Estimated by a model fitted to DFT

formula  functional  remark  ideal work of separation [J/m^2]
P63mc CdS(0001)B on R-3m RbTbSe2(0001)  surrogate r2SCAN+rVV10  -  0.56
TiSi2(010) (Cmcm) grown on Ag2BaGeS4(001)  surrogate r2SCAN+rVV10  this method failed a lab check: work of separation  1.43
P63/mmc PtSb(10-10) on Fd-3m SrPd2(100)  surrogate r2SCAN+rVV10  -  2.04
HfTe3(001) grown on TiAl(001)  surrogate r2SCAN+rVV10  -  2.92
CrSb(0001) grown on CuAl2(110)  surrogate r2SCAN+rVV10  -  2.28
ScB2(10-11) grown on Ti3Al(10-10)  surrogate r2SCAN+rVV10  -  3.68
TaS2(0001) grown on VB2(10-11)  surrogate r2SCAN+rVV10  -  0.98
HfGe2(010) grown on Ge(100)  surrogate r2SCAN+rVV10  this method failed a lab check: work of separation  1.79
HoRh(100) grown on SrGa4(112)  surrogate r2SCAN+rVV10  -  3.02
Nb3Se4(10-10) grown on SrY2O4(001)  surrogate r2SCAN+rVV10  this method failed a lab check: work of separation  1.59
Ti5Si4(101) grown on TmIn3(110)  surrogate r2SCAN+rVV10  -  2.41
PtTe(0001) grown on LaYO3(110)  surrogate r2SCAN+rVV10  this method failed a lab check: work of separation  0.5
FePd(001) grown on TlF(100)  surrogate r2SCAN+rVV10  this method failed a lab check: work of separation  0.68
P6222 NbSi2(10-11) on P63/mmc V2AlC(0001)  surrogate r2SCAN+rVV10  -  4.65
LuMg(110) grown on Nb5Ge3(101)  surrogate r2SCAN+rVV10  -  3.05
HfMo2(111) grown on cubic NbN(100)  surrogate r2SCAN+rVV10  -  3.51
Cd(0001) on a TiO2(100) (rutile type) substrate  surrogate r2SCAN+rVV10  this method failed a lab check: a work of adhesion's change between two substrates  0.5
YbPd(110) grown on Tb2O2Te(101)  surrogate r2SCAN+rVV10  this method failed a lab check: work of separation  1.35
YRh2(110) grown on RuAl(100)  surrogate r2SCAN+rVV10  -  4.4
AlAs(110) grown on LaCuOS(102)  surrogate r2SCAN+rVV10  -  1.07
Ag(100) grown on Sr2Nb2O7(010)  surrogate r2SCAN+rVV10  this method failed a lab check: work of separation  0.63
Ag(100) grown on LaMg2(100)  surrogate r2SCAN+rVV10  -  1.83
Bi2Ru2O7(110) grown on TiNiSn(110)  surrogate r2SCAN+rVV10  this method failed a lab check: work of separation  3.17
TiSe(10-10) grown on Ho(10-11)  surrogate r2SCAN+rVV10  -  2.16
MgAu(100) grown on Nb3Ge(100)  surrogate r2SCAN+rVV10  -  3.04
RuAl(111) grown on WC(10-10)  surrogate r2SCAN+rVV10  -  4.86
Te2SO7(110) grown on Rb2S(111)  surrogate r2SCAN+rVV10  -  0.45
Fddd TiSi2(001) on Pnma PbBr2(001)  surrogate r2SCAN+rVV10  this method failed a lab check: work of separation  0.96
SrPd5(10-10) grown on TlInSe2(211)  surrogate r2SCAN+rVV10  this method failed a lab check: work of separation  1.86
P-3m1 Sb2Te(0001) on P63/mmc Nb2GaC(0001)  surrogate r2SCAN+rVV10  -  2.09
Na(110) on AlF3(10−10) (rhombohedral trifluoride structure)  surrogate r2SCAN+rVV10  this method failed a lab check: a work of adhesion's change between two substrates  0.84
P4/nmm HfSiS(001) on P21/c TaON(100)  surrogate r2SCAN+rVV10  this method failed a lab check: work of separation  1.51